Estimates, from a fitted model

For each compound: ML-estimated fundamental band gap [eV]; ML-estimated mean atomic volume [Å³ per atom]
Sr4SnZr3O12 | 5.04, 13.67
zinc praseodymium cobalt oxide (Zn2Pr2Co4O11) | 1.17, 10.50
cadmium bismuth sulfide (Cd3Bi2S6) | 1.50, 23.6
K3H5IrO6 | 1.53, 12.21
Eu2Tm4Cd2Se2S9 | 1.84, 24.1
potassium cesium zinc telluride (K1.6Cs0.4Zn3Te4) | 2.45, 32.2
Rb2SiNb2Se11 | 1.49, 28.3
Zn0.6Cd0.4Ag2PbS4 | 1.43, 23.9
tetragonal titanium tin oxide (Ti0.96Sn0.04O2) (P42/mnm) | 3.15, 10.49
RbRe6Ag2Te16S6 | 0.49, 26.8
Sb1.84Bi0.16O3 | 3.04, 16.54
InGa0.92Sb0.08Te3 | 1.05, 33.4
SrMgGeSe4 | 2.41, 27.0
bismuth molybdenum tungsten oxide (Bi2Mo1.35W1.65O12) | 2.92, 13.91
RuC4S4 | 2.71, 21.9
copper cadmium oxide (Cu0.9Cd0.1O) | 1.35, 11.08
Cr0.71Ge0.285Cu0.6762Au0.0588S2 | 1.24, 17.89
CsCaAsS4 (Pnma) | 2.76, 28.4
Bi8Se7S5 | 0.44, 27.0
GeTe0.4S0.6 | 0.93, 23.5
MgZn2.98Cd0.02S4 | 3.87, 20.5
LiMgPSe4 | 2.35, 23.8
Sn0.58Ge0.42Se (Pnma) | 0.97, 25.2
Ge0.95Sn0.05Se | 1.12, 23.5